Estimates, from a fitted model

Each compound, then its ML-estimated thermal conductivity κ [W/(m K)]
LiY0.6Lu0.4F4 (I4_1/a) is 4.4
CoScO3 is 7.3
Bi7Nb6 is 3.0
TiGeO4 is 5.0
Pb0.2Sn0.8Se0.21Te0.79 is 1.0
Cd2Si is 7.4
MoCl6 is 1.5
BeSiP2 is 65